ML estimates for materials that may not exist (not first-principles results).

According to ML-r²SCAN+rVV10 with HSE06 band edges, orthorhombic LaInO$_3$ (001)/rock-salt MgO (100) has a valence band lineup (LaInO$_3$ measured from MgO) of 0.0 eV.
At the ML-r²SCAN+rVV10 with HSE06 band edges level, P3121 GeO2(01-11) on I4/mmm Bi2O2Se(101), fit 2 shows a valence band lineup (GeO$_2$ measured from Bi$_2$O$_2$Se) of -3.1 eV.
At the ML-r²SCAN+rVV10 with HSE06 band edges level, scheelite-type ZrGeO$_4$ (001)/cubic BeSe (110) shows a valence band lineup (ZrGeO$_4$ measured from BeSe) of -3.5 eV.
According to ML-r²SCAN+rVV10 with HSE06 band edges, trigonal SrMg$_2$As$_2$ (0001)/kesterite Cu$_2$ZnSnS$_4$ (100) has a valence band lineup (SrMg$_2$As$_2$ measured from Cu$_2$ZnSnS$_4$) of 0.7 eV.
According to ML-r²SCAN+rVV10 with HSE06 band edges, orthorhombic BaBr$_2$ (001)/rhombohedral RbPrSe$_2$ (0001) (remark: 4f levels left out) has a valence band lineup (BaBr$_2$ measured from RbPrSe$_2$) of -2.0 eV.
According to ML-r²SCAN+rVV10 with HSE06 band edges, zinc-blende ZnTe (110)/trigonal BaSb$_2$O$_6$ (11$\bar{2}$0) has a valence band lineup (ZnTe measured from BaSb$_2$O$_6$) of 3.4 eV.
At the ML-r²SCAN+rVV10 with HSE06 band edges level, monoclinic As$_2$Se$_3$ (010)/cubic Cu$_3$TaSe$_4$ (110) shows a valence band lineup (As$_2$Se$_3$ measured from Cu$_3$TaSe$_4$) of -0.7 eV.
According to ML-r²SCAN+rVV10 with HSE06 band edges, Fd-3m Y2Ti2O7(110) on Fm-3m GeTe(110) has a valence band lineup (Y$_2$Ti$_2$O$_7$ measured from GeTe) of -3.9 eV.
According to ML-r²SCAN+rVV10 with HSE06 band edges, cubic TbNiSb (110)/orthorhombic In$_4$Te$_3$ (010) (remark: 4f levels left out) has a valence band lineup (TbNiSb measured from In$_4$Te$_3$) of 0.1 eV.
At the ML-r²SCAN+rVV10 with HSE06 band edges level, orthorhombic LaYO$_3$ (100)/cubic ZnSe (110) shows a valence band lineup (LaYO$_3$ measured from ZnSe) of -1.7 eV.
According to ML-r²SCAN+rVV10 with HSE06 band edges, Pnma BaSi2O5(100) on Pnnm In4Te3(010) has a valence band lineup (BaSi$_2$O$_5$ measured from In$_4$Te$_3$) of -3.1 eV.
At the ML-r²SCAN+rVV10 with HSE06 band edges level, chalcopyrite CuAlTe$_2$ (001)/X$_1$-La$_2$SiO$_5$ (10$\bar{1}$) shows a valence band lineup (CuAlTe$_2$ measured from La$_2$SiO$_5$) of 1.4 eV.